Estimates, from a fitted model

ML-estimated compression modulus [GPa]
C19La15O14 [P2_1/c, no. 14] 88
Ba2Ge3Mg4O16Si2 87
Ca0.97Ti0.52Si1.5O4.7Se0.3 113
HgI0.98Si0.02 16.7
Pb4S15 25.5
AlK3S3 23.3
BeCu4S10V2 41.1
SrCaCo4As4 [P4/mmm] 63